# Properties predicted by machine learning (not simulated directly)

At the ML-r2SCAN+rVV10 level, the (110) surface of Ca2HgGe [Fm-3m] shows a surface energy of 0.85 J/m2.
According to ML-r²SCAN, La6Mn3Fe2Pd9 [I4/mmm] (remark: without LO-TO splitting) has a top optical phonon of 217 cm-1.
According to ML-rev-vdW-DF2, Sr2PtHf [Amm2] has a predicted band gap of 0.00 eV.
At the ML-r2SCAN with HSE06 band edges level, the O self-interstitial in Ba3(BO3)2 [R-3c] (remark: further charges may be stable) shows a transition level above valence band (0/-1) of 2.26 eV.
According to ML-r²SCAN, Na2CrO4 [Pnma] (remark: without LO-TO splitting) has a top optical phonon of 984 cm-1.
According to ML-r2SCAN with HSE06 band edges, a Cl substitutional on O in cubic ZrOS (in the growth limit that most favours this defect) (remark: further charges may be stable) has a formation energy with Fermi level in mid gap of 1.34 eV.
At the ML-r2SCAN+rVV10 level, melt-quenched amorphous titanium hafnium zirconium oxide (Ti0.5Hf0.26Zr0.24O2) (remark: a learned potential made the glass) shows a density of 5.86 g/cm³.
According to ML-r²SCAN, IrPdSi [P-62m] has a phonon-limited resistivity at 300 K of 40.2 μΩ cm.
At the ML-r2SCAN+U level, K6PuMo2F19 [Pnma] (remark: without LO-TO splitting) shows a top optical phonon of 617 cm-1.
At the ML-r²SCAN level, TaSi3/amorphous Al2O3 (remark: a learned potential made the glass; this method failed a lab check) shows an effective work function of 4.16 eV.
At the ML-r²SCAN level, Sr2GaO3Cl [P4/nmm] shows a hole mass of 1.25 m_e.
According to ML-r²SCAN, Mo3Mn on amorphous HfO2 (remark: a learned potential made the glass) has a unrelaxed work of separation of 2.79 J/m².